Surrogate-model predictions

cubic Ti₂C(111) grown on 6H SiC(0001)A | ML-predicted r2SCAN+rVV10 (remark: this method failed a lab check: work of separation) | work of interfacial separation 5.58 J m-2